Estimates, from a fitted model

Columns: ML-estimated total thermal conductivity [W/(cm K)]; ML-estimated volume per atom [Å³]; ML-estimated shear modulus [GPa]; ML-estimated enthalpy of formation [eV/atom]
GeInRh<sub>3</sub>, 0.08, 15.08, 68, -0.49
NiSn<sub>2</sub>Yb<sub>2</sub>, 0.10, 22.7, 32, -0.67
SmInSb2, 0.13, 27.8, 29, -0.72
AlCuNaS<sub>3</sub>, 0.015, 20.3, 17, -1.08
AgRbTe (space group Pnma, orthorhombic), 0.0078, 33.2, 12, -0.71
TiS2O8, 0.030, 12.07, 35, -1.90
F<sub>8</sub>GdK<sub>2</sub>Lu (space group I4<sub>1</sub>/a, tetragonal), 0.027, 15.28, 25, -3.98
In<sub>0.96</sub>Ga<sub>0.04</sub>Te, 0.008, 30.9, 16, -0.38
Sr<sub>0.96</sub>Ba<sub>0.04</sub>CaSn, 0.011, 35.2, 20, -0.72
Au<sub>7</sub>CuMoScSi<sub>6</sub>, 0.08, 16.38, 49, -0.23
Ca<sub>2</sub>Cl<sub>10</sub>Sn<sub>3</sub>, 0.0066, 26.6, 11, -1.71
Ca<sub>2.89</sub>Fe<sub>0.11</sub>Al<sub>2</sub>Si<sub>3</sub>O<sub>12</sub>H<sub>0.28</sub> (space group Ia-3d, cubic), 0.061, 10.35, 110, -3.37
Li<sub>7</sub>Se<sub>6</sub>Ta, 0.013, 20.2, 16, -1.26
GeNi<sub>2</sub>, 0.22, 11.61, 49, -0.31
CdNb<sub>2</sub>S<sub>4</sub>, 0.031, 20.2, 34, -1.09
HHoO<sub>5</sub>Se, 0.018, 11.97, 36, -1.97